Estimates, from a fitted model

# ML-estimated melting point [K]; ML-estimated volume per atom [Å³]; ML-estimated Debye temperature [K]
Tl3SnBr5: 618 33.4 117
Mg2In (Fm-3m): 741 22.9 230
Na2Se5: 575 26.5 175
Ti2Ru: 1993 15.26 425
Ga4Ba3Dy2S22As4: 1155 24.5 248
PAuSi: 1180 19.43 289
TeCuF4: 609 14.72 224
Sn36H30O6: 465 19.32 181